Estimates, from a fitted model

# ML-estimated ionization energy [eV]; ML-estimated bandgap [eV]; ML-estimated heat of formation [eV per atom]; ML-estimated thermal conductivity [W/m·K]
Na$_9$S$_3$N, 3.45 2.09 -0.89 2.23
Li$_{0.12}$Cu$_{1.88}$SnS$_3$, 5.50 1.05 -0.46 1.85
SrIn2AgSb3, 4.26 0.24 -0.42 0.95
Mg$_{0.24}$Zn$_{0.76}$O, 7.27 3.79 -2.11 18.5
Y0.2La0.8N0.94, 3.37 1.35 -1.64 2.87
Rb$_6$Cu$_2$Pt$_3$Cl$_{22}$, 7.09 1.61 -1.27 0.80
GaO, 6.47 3.39 -1.99 20.1
BaAl$_2$P$_2$N$_6$, 4.88 4.63 -1.23 6.0
P$_2$H$_5$PdCCl$_3$, 6.56 2.75 -0.40 1.49
Na6SnCBr3N, 4.27 2.30 -0.91 0.86
GeSb2H5CBr3, 5.87 1.99 -0.23 1.21
NiPS2.92O0.08, 6.37 1.69 -0.46 5.5
CsNa$_2$As, 2.12 0.70 -0.50 0.87
K3Mo2Se4, 3.73 1.28 -0.97 1.64
Br$_4$Pd, 6.82 1.15 -0.26 1.69
RbErCl$_4$, 8.03 6.59 -2.52 1.05
Sn$_2$TeS, 4.87 0.65 -0.39 0.81
SnH$_5$CaBr$_3$N$_2$, 6.09 3.15 -0.85 0.86
Rb3In2I9, 6.44 2.41 -1.09 0.360
Cs3BaNaEu3P4, 1.98 0.84 -0.95 0.97
Pr$_3$Y$_4$C$_6$N$_{15}$, 5.59 3.43 -1.13 3.11
Ga$_2$HgCl$_8$ (No. 13), 8.84 4.24 -1.18 0.71
Rb$_3$Eu$_2$I$_9$ (No. 164), 5.62 1.93 -1.58 0.68
Rb$_3$TlSn$_3$Cl$_{10}$, 6.32 3.10 -1.52 0.429